1. Ti2Zn3 [Cmcm], Zn and Ti on each other's sites, charge: 0: ML-r2SCAN energy cost of swapping two nearby atoms 1.23 eV
2. TlGaO2 [R-3m], Tl and Ga on each other's sites, charge: 0: ML-r2SCAN energy cost of swapping two nearby atoms 3.46 eV